Surrogate-model predictions

{"compound": "orthorhombic Ag₅SbS₄(110)/hexagonal BN(0001) interface", "method": "surrogate r2SCAN+rVV10", "work of separation [J/m^2]": 0.26}
{"compound": "rock-salt GdSb(100)/hexagonal TiSe(101̄0) interface", "method": "surrogate r2SCAN+rVV10", "work of separation [J/m^2]": 1.24}
{"compound": "Be(0001) on a ZrO₂(101) (tetragonal zirconia structure) substrate", "method": "surrogate r2SCAN+rVV10", "remark": "this method failed a lab check: a work of adhesion's change between two substrates", "work of separation [J/m^2]": 1.36}
{"compound": "L12 VIr₃(110)/c-BN(110) interface", "method": "surrogate r2SCAN+rVV10", "remark": "this method failed a lab check: work of separation", "work of separation [J/m^2]": 3.07}
{"compound": "cubic LiBr(100)/zircon-type NbBO₄(110) interface", "method": "surrogate r2SCAN+rVV10", "work of separation [J/m^2]": 0.45}
{"compound": "trigonal La₂O₂S(011̄1)/trigonal AgScSe₂(101̄4) interface", "method": "surrogate r2SCAN+rVV10", "work of separation [J/m^2]": 1}
{"compound": "orthorhombic Y₃TaO₇(010)/trigonal SrSb₂O₆(101̄2) interface", "method": "surrogate r2SCAN+rVV10", "work of separation [J/m^2]": 1.36}
{"compound": "cubic InAs(100)/tetragonal Sr₂ZnN₂(001) interface", "method": "surrogate r2SCAN+rVV10", "work of separation [J/m^2]": 0.83}
{"compound": "ferroelectric orthorhombic ZrO₂(100)/tetragonal BaS₃(001) interface", "method": "surrogate r2SCAN+rVV10", "work of separation [J/m^2]": 0.58}
{"compound": "rhombohedral NdAlO₃(101̄4)/cubic InP(110) interface", "method": "surrogate r2SCAN+rVV10", "work of separation [J/m^2]": 0.82}
{"compound": "P63/mmc Mg(10-10) on R-3m Ti8C5(0001)", "method": "surrogate r2SCAN+rVV10", "work of separation [J/m^2]": 3.02}
{"compound": "cubic TiIr₃(110)/cubic ZrB₁₂(100) interface", "method": "surrogate r2SCAN+rVV10", "work of separation [J/m^2]": 5.03}
{"compound": "tetragonal Mo₅Si₃(100)/cubic NaF(100) interface", "method": "surrogate r2SCAN+rVV10", "remark": "this method failed a lab check: work of separation", "work of separation [J/m^2]": 0.65}
{"compound": "orthorhombic RuB₂(110)/C15 NdPt₂(110) interface", "method": "surrogate r2SCAN+rVV10", "work of separation [J/m^2]": 3.56}
{"compound": "Cmcm TiSi2(010) on P4/nmm ThOSe(001)", "method": "surrogate r2SCAN+rVV10", "remark": "this method failed a lab check: work of separation", "work of separation [J/m^2]": 1.02}
{"compound": "Pnma SrNbO3(010) on P63/mmc PtSn(10-10)", "method": "surrogate r2SCAN+rVV10", "work of separation [J/m^2]": 1.54}
{"compound": "Pm-3m YAg(100) on F-43m CdSe(110)", "method": "surrogate r2SCAN+rVV10", "remark": "this method failed a lab check: work of separation", "work of separation [J/m^2]": 2.35}
{"compound": "tetragonal TiAlN₂(001) [rock salt (100)]/rhombohedral Pt₃Te₄(0001) interface", "method": "surrogate r2SCAN+rVV10", "work of separation [J/m^2]": 1.38}
{"compound": "rhombohedral Bi(0001)/fluorite CaF₂(111) interface", "method": "surrogate r2SCAN+rVV10", "remark": "this method failed a lab check: work of separation", "work of separation [J/m^2]": 0.24}
{"compound": "B2 HoRh(110)/rhombohedral CdCl₂(0001) interface", "method": "surrogate r2SCAN+rVV10", "remark": "this method failed a lab check: work of separation", "work of separation [J/m^2]": 0.69}
{"compound": "W(110) on a CaCO₃(101̄4) (calcite type) substrate", "method": "surrogate r2SCAN+rVV10", "remark": "this method failed a lab check: a work of adhesion's change between two substrates", "work of separation [J/m^2]": 0.88}
{"compound": "P63/mmc Nb2GaC(0001) on P4/mcc NbTe4(111)", "method": "surrogate r2SCAN+rVV10", "work of separation [J/m^2]": 2.96}
{"compound": "orthorhombic ScGe(001)/oP₁₀-CrB₄(101) interface", "method": "surrogate r2SCAN+rVV10", "work of separation [J/m^2]": 2.48}
{"compound": "hexagonal AgCoO₂(0001)/rhombohedral ZnSnF₆(011̄2) interface", "method": "surrogate r2SCAN+rVV10", "work of separation [J/m^2]": 0.59}